Machine-learning estimates, not calculations

{"compound": "low quartz (SiO2)", "system": "As-on-Si substitution and a single Ag atom replacing Si side by side", "method": "ML-estimated HSE06", "binding energy for E_F pinned at mid-gap [eV]": 2.83}
{"compound": "β-Ga2O3", "system": "Cu at an interstitial site directly beside the N_i defect", "method": "ML-estimated HSE06", "binding energy at E_F = the host's own trapped hole's level [eV]": -1.13}
{"compound": "monoclinic ZrO2", "space_group": "P21/c", "system": "B on Zr's site next to C on O's site", "method": "ML-estimated HSE06", "pair binding energy at total charge +3 [eV]": 4.28}
{"compound": "baddeleyite-type HfO2", "system": "interstitial Fe adjacent to Y on the Hf sublattice", "method": "estimated HSE06", "binding energy evaluated at the host's own trapped hole's level [eV]": 0.7}
{"compound": "zinc-blende SiGe", "system": "substitutional H on the Si sublattice beside Cr in place of one Si atom, an ordered alloy", "method": "ML-predicted HSE06", "energy lowering upon pairing, Cr_Si(0) + H_Si(-1) → Cr_Si–H_Si(-1) [eV]": 0.67}
{"compound": "crystalline InGaZnO4, with Ga and Zn ordered in rows", "system": "Mn substituting for Ga with a vacancy on the Ga sublattice as its nearest neighbour", "method": "ML-HSE06", "fixed-charge binding energy (q = -2) [eV]": 0.91}
{"compound": "bixbyite In2O3", "space_group": "Ia-3", "system": "F substituting for O next to an extra, interstitial C atom", "method": "ML-HSE06", "binding energy (positive if they attract) (F_O(+1) + C_i(+4) → F_O–C_i(+5)) [eV]": -1.37}
{"compound": "germanium", "system": "silver in place of one germanium atom paired with tin in place of one germanium atom", "method": "surrogate HSE06", "binding energy evaluated at the conduction band's bottom [eV]": 0.01}
{"compound": "α-Al2O3", "system": "Ti_Al-W_Al pair", "method": "ML-HSE06", "neutral complex dissociation energy [eV]": 0.52}
{"compound": "wurtzite BeO", "system": "single C interstitial with an interstitial N atom as its nearest neighbour", "method": "ML-predicted HSE06", "binding energy of the -1 complex [eV]": 2.26}
{"compound": "zinc-blende SiC", "system": "potassium atom at an interstitial site next to interstitial lithium", "method": "ML-estimated HSE06", "binding energy (positive if they attract) (between neutral defects) [eV]": -0.27}
{"compound": "alpha-SnO", "space_group": "P4/nmm", "system": "B at a site normally held by Sn paired with Na substituting for Sn at nearest-neighbour distance", "method": "ML-HSE06", "pair binding energy at total charge 0 [eV]": 0.67}
{"compound": "zinc-blende GaP", "space_group": "F-43m", "system": "Co atom at an interstitial site next to a F atom at an interstitial site", "method": "surrogate HSE06", "energy lowering upon pairing, Co_i(+1) + F_i(-1) → Co_i–F_i(0) [eV]": 0.74}
{"compound": "wurtzite GaN", "space_group": "P63mc", "system": "nearest-neighbor pair of Y at a Ga site and La at a Ga site", "method": "surrogate HSE06", "energy released by the reaction La_Ga(+1) + Y_Ga(0) → La_Ga–Y_Ga(+1) [eV]": 0}
{"compound": "wurtzite ZnO", "system": "As_Zn-Te_O pair", "method": "estimated HSE06", "complex binding energy for total charge +1 [eV]": 0.53}
{"compound": "bulk 2H-WSe2", "system": "N on Se's site next to interstitial Cr", "method": "ML-estimated HSE06", "energy released by the reaction N_Se(-1) + Cr_i(+2) → N_Se–Cr_i(+1) [eV]": 1.33}
{"compound": "MgO", "space_group": "Fm-3m", "system": "Y substituting for Mg beside substitutional C on the Mg sublattice", "method": "surrogate HSE06", "binding energy (positive if they attract) (C_Mg(0) + Y_Mg(+1) → C_Mg–Y_Mg(+1)) [eV]": 0.73}
{"compound": "c-Si", "system": "substitutional Sr on the Si sublattice next to Te substituting for Si", "method": "surrogate HSE06", "binding energy (positive if they attract) (Sr_Si(-1) + Te_Si(+1) → Sr_Si–Te_Si(0)) [eV]": 2.11}
{"compound": "2H-AlN", "system": "Li occupying one Al site directly beside a single Sn atom replacing Al", "method": "ML-predicted HSE06", "pair binding energy at total charge 0 [eV]": 0.74}
{"compound": "bulk hexagonal BN", "system": "single Y atom replacing B next to an extra H atom between lattice sites", "method": "estimated HSE06", "binding energy for all-neutral constituents [eV]": 1.83}
{"compound": "ZB GaAs", "system": "Hf on Ga's site next to Nb on Ga's site", "method": "ML-HSE06", "binding energy (positive if they attract) (Hf_Ga(+1) + Nb_Ga(+2) → Hf_Ga–Nb_Ga(+3)) [eV]": -0.52}